Surrogate-model predictions for materials that may not exist (not first-principles results):

Formula; Method; Remark; Hole barrier [eV]
Pbcn W2C(010) on Pnma Sn2S3(101); ML-r2SCAN+rVV10 with HSE06 band edges; this method failed a lab check; 0.66